# Estimates from a network trained on simulations (not simulated directly)

Task: estimate the ML-DFT-r2SCAN result for tetragonal Sr11Ir4O24 [#88] (evaluated at temperature T = 300 K).
Answer: lattice contribution to the thermal diffusivity 0.48 mm²/s

Task: estimate the ML-DFT-r2SCAN result for orthorhombic CuZnWO4 [#74] (evaluated at temperature T = 300 K).
Answer: lattice contribution to the thermal diffusivity 1.22 mm²/s

Q: What does ML-r2SCAN+U give for orthorhombic ScGeO4 [#60] (evaluated at temperature T = 300 K)?
A: The lattice contribution to the thermal diffusivity is 2.88 mm²/s.

Task: estimate the ML-r2SCAN+U result for rhombohedral MnSn(BO3)2 [#148] (evaluated at temperature T = 300 K).
Answer: lattice contribution to the thermal diffusivity 4.5 mm²/s

Task: estimate the ML-DFT-r2SCAN result for triclinic Mg4Al9ZnGe5N19 [#2] (evaluated at temperature T = 300 K).
Answer: lattice contribution to the thermal diffusivity 17.6 mm²/s

Q: What does ML-DFT-r2SCAN give for triclinic ZnGa2TeS3 [#1] (evaluated at temperature T = 300 K)?
A: The lattice contribution to the thermal diffusivity is 6.0 mm²/s.

Task: estimate the ML-DFT-r2SCAN result for Ba2CaCdAl2F14 [C2/c] (at 300 K).
Answer: lattice contribution to the thermal diffusivity 0.48 mm²/s

Task: estimate the ML-DFT-r2SCAN result for tetragonal MgHfUO6 [#102] (evaluated at temperature T = 300 K).
Answer: lattice contribution to the thermal diffusivity 2.29 mm²/s

Task: estimate the ML-DFT-r2SCAN result for ZrW2O8 [C2/c] (at 300 K).
Answer: lattice contribution to the thermal diffusivity 1.64 mm²/s

Q: What does ML-r2SCAN+U give for tetragonal YMnReO6 [#122] (evaluated at temperature T = 300 K)?
A: The lattice contribution to the thermal diffusivity is 1.16 mm²/s.

Task: estimate the ML-DFT-r2SCAN result for monoclinic ThB4O8 [#15] (evaluated at temperature T = 300 K).
Answer: lattice contribution to the thermal diffusivity 4.5 mm²/s

Q: What does ML-r2SCAN+rVV10 give for Mg5Te4S [P3m1] (at 300 K)?
A: The lattice contribution to the thermal diffusivity is 4.9 mm²/s.

Q: What does ML-r2SCAN+U give for orthorhombic ScBO4 [#60] (evaluated at temperature T = 300 K)?
A: The lattice contribution to the thermal diffusivity is 2.99 mm²/s.

Task: estimate the ML-DFT-r2SCAN result for Hg2W2O7 [P-1] (at 300 K).
Answer: lattice contribution to the thermal diffusivity 1.06 mm²/s

Q: What does ML-r2SCAN+U give for FeTi2NbO8 [C2/m] (at 300 K)?
A: The lattice contribution to the thermal diffusivity is 1.71 mm²/s.

Task: estimate the ML-r2SCAN+rVV10 result for DyLuSb2S4O2 [P1] (at 300 K).
Answer: lattice contribution to the thermal diffusivity 0.81 mm²/s

Q: What does ML-DFT-r2SCAN give for orthorhombic SrWON2 [#38] (evaluated at temperature T = 300 K)?
A: The lattice contribution to the thermal diffusivity is 3.39 mm²/s.

Q: What does ML-r2SCAN+rVV10 give for orthorhombic Ag2CdSiTe2S2 [#42] (evaluated at temperature T = 300 K)?
A: The lattice contribution to the thermal diffusivity is 0.389 mm²/s.

Task: estimate the ML-DFT-r2SCAN result for cubic Sr2InSbO6 [#225] (evaluated at temperature T = 300 K).
Answer: lattice contribution to the thermal diffusivity 1.13 mm²/s

Q: What does ML-r2SCAN+rVV10 give for trigonal BiSCl [#156] (evaluated at temperature T = 300 K)?
A: The lattice contribution to the thermal diffusivity is 2.09 mm²/s.

Q: What does ML-r2SCAN+U give for tetragonal MnTiO4 [#119] (evaluated at temperature T = 300 K)?
A: The lattice contribution to the thermal diffusivity is 5.0 mm²/s.

Q: What does ML-DFT-r2SCAN give for hexagonal La3TeO6(BO3) [#173] (evaluated at temperature T = 300 K)?
A: The lattice contribution to the thermal diffusivity is 1.24 mm²/s.

Task: estimate the ML-r2SCAN+rVV10 result for MgSr4Se5 [Immm] (at 300 K).
Answer: lattice contribution to the thermal diffusivity 2.12 mm²/s

Q: What does ML-r2SCAN+rVV10 give for monoclinic Rb6Al4Bi3As3 [#11] (evaluated at temperature T = 300 K)?
A: The lattice contribution to the thermal diffusivity is 0.54 mm²/s.